Surrogate-model predictions

formula, space group, case, method, remark, result
monoclinic ZrO2, -, substitutional Ta on the Zr site as a nearest neighbour of interstitial Na, surrogate HSE06, -, energy gain upon Ta_Zr(0) + Na_i(-1) → Ta_Zr–Na_i(-1) 0.32 eV
β-Ga2O3, -, Si_Ga-Co_i pair, estimated HSE06, shallow levels aren't counted, thermodynamic +3/+2 level above the valence band 2.15 eV
HfZrO4, -, "Sc in interstitial configuration [+1], ordered ferroelectric", ML-estimated HSE06, -, migration barrier 2.13 eV
polar orthorhombic HfO2, Pca21, Ca_Hf-K_Hf complex, ML-predicted HSE06, -, binding energy (positive if they attract) (Ca_Hf(-2) + K_Hf(-3) → Ca_Hf–K_Hf(-5)) -0.79 eV